Machine-learning estimates, not calculations

1. BaNbO3 (100) (Pm-3m) on BaTiO3 (100) (P4mm): surrogate r2SCAN+rVV10 (remark: this method failed a lab check: work of separation) ideal work of separation (W_sep) 3.06 J/m²